At the ML-HSE06 level, YPa3N6 (space group Ia-3) shows an estimated band gap of 2.40 eV. According to ML-HSE06 on a learned potential's paths, Ag$_{\mathrm{i}}$ diffusion in AgTeO$_{4}$ (space group Pbcn) (ion charge: 4, path: the easiest) has a migration barrier of 0.47 eV. According to ML-r2SCAN, the (011) surface of C$_{25}$H$_{25}$BrO$_{5}$ (space group P1) (from the bulk band edges) has an ionization energy of 5.60 eV. According to ML-r2SCAN+rVV10 with HSE06 band edges, a Sn monovacancy (V$_{\mathrm{Sn}}$) in BiSnTe$_{3}$ (space group P$\bar{3}$1m) (in the growth that favours it most) (remark: further charges may be stable) has a formation energy with Fermi level in mid gap of 0.85 eV.